Estimated by a model fitted to DFT

| formula | symmetry | system | theory | result |
|---|---|---|---|---|
| α-aluminium oxide | - | aluminum-site tungsten next to the hydrogen interstitial | ML-estimated HSE06 | binding energy (W_Al (q = -1) + Hᵢ (q = -1) → (W_Al–Hᵢ) (q = -2), positive if bound) 0.98 eV |
| monoclinic hafnium dioxide | P2₁/c, no. 14 | hafnium-site barium next to hafnium-site strontium | estimated HSE06 | binding energy (Ba_Hf (q = 0) + Sr_Hf (q = 0) → (Ba_Hf–Sr_Hf) (q = 0), positive if bound) 1.71 eV |
| MgO | Fm-3m | As on O's site next to a vacancy of O | surrogate HSE06 | binding energy (As_O (q = +1) + V_O (q = +2) → (As_O–V_O) (q = +3), positive if bound) 0.34 eV |
| zircon-type ZrSiO₄ | - | oxygen-site phosphorus next to zirconium-site yttrium | estimated HSE06 | binding energy (P_O (q = -1) + Y_Zr (q = -1) → (P_O–Y_Zr) (q = -2), positive if bound) -0.38 eV |
| BN | F-43m | Cl on N's site next to interstitial Ni | estimated HSE06 | binding energy (Cl_N (q = +2) + Niᵢ (q = +1) → (Cl_N–Niᵢ) (q = +3), positive if bound) -1.76 eV |
| diamond (carbon) | - | tin substitutional next to an yttrium substitutional | ML-HSE06 | binding energy (Sn_C (q = 0) + Y_C (q = +1) → (Sn_C–Y_C) (q = +1), positive if bound) 3.96 eV |
| alpha-quartz germanium oxide | P3₁21, no. 152 | oxygen-site fluorine next to the chlorine interstitial | ML-predicted HSE06 | binding energy (neutral pair from neutral constituents, positive if bound) 3.63 eV |
| CuAu-I ordered InGaAs₂ | P4̄m2, no. 115 | gallium-site calcium next to gallium-site cadmium, ordered alloy phase | ML-estimated HSE06 | binding energy (Ca_Ga (q = -1) + Cd_Ga (q = -1) → (Ca_Ga–Cd_Ga) (q = -2), positive if bound) -0.37 eV |